Estimates for ideal, clean interfaces

compound	functional	remark	result
Zr5Si3(0001) (P63/mcm)/TaSi2(0001) (P6422) interface	ML-estimated r2SCAN+rVV10	-	separation work 3.85 J/m2
Cr(100) (Im-3m)/Au(111) (Fm-3m) interface	ML-estimated r2SCAN+rVV10	-	separation work 3.23 J/m2
P4mm PbTiO3(100) on Cmcm DyCl3(001)	ML-estimated r2SCAN+rVV10	-	separation work 0.32 J/m2
Pnnm PtGe2(110) on I4/mcm Ba3TiS5(001)	ML-estimated r2SCAN+rVV10	this method failed a lab check: work of separation	separation work 0.95 J/m2
Y(0001)/corundum-type Ga2O3(0001) interface	ML-estimated r2SCAN+rVV10	this method failed a lab check: a work of adhesion's change between two substrates	ideal work of separation (W_sep) 3.01 J/m2
Nb2GaC(0001) (P63/mmc)/SrPd2(111) (Fd-3m) interface	ML-estimated r2SCAN+rVV10	-	separation work 2.59 J/m2
RuIn3(101) (P42/mnm)/Sr2SnS4(100) (Ama2) interface	ML-estimated r2SCAN+rVV10	-	separation work 0.94 J/m2
Na(110)/VB(101) interface	ML-estimated r2SCAN+rVV10	this method has passed no lab check, and failed one on pairs that react	ideal work of separation (W_sep) 1.37 J/m2